# ML estimates

ML-r2SCAN run on ZrBe5 (space group P6/mmm) finished: imaginary dielectric function ε2 (interband only) at 0.75 eV = 29.6
ML-r²SCAN+rVV10 run on PtAl(111) [P213]/SiC2N4(100) [Pn-3m] interface finished: interface dipole = -1.87 eV
ML-r²SCAN+rVV10 with HSE06 band edges run on film of Nb(100) [Im-3m] on CaSO4(010) [Cmcm] (remark: this method failed a lab check) finished: p-type Schottky barrier = 5.79 eV
ML-r2SCAN run on BaZnGaRu2 (space group Cmme, #67) finished: position of the lowest plasmon resonance = 11.6 eV
ML-r2SCAN run on Mg5In5Si3Ge2Pd5 (space group P4mm, #99) finished: CIELAB lightness L* = 81.1
ML-PBEsol run on MnRhP8 (space group P-1) finished: E-modulus = 262 GPa
ML-r²SCAN+rVV10 shifted to the HSE06 gap run on Mo3SeO8 (space group P-1, #2) finished: Abbe number (νd) = 11.1
ML-r²SCAN+rVV10 shifted to the HSE06 gap run on Ge24H24MnNb6O4 (space group P-1, #2) finished: theoretical maximum power conversion efficiency of a 0.5 μm thick solar cell from direct absorption = 20.6 %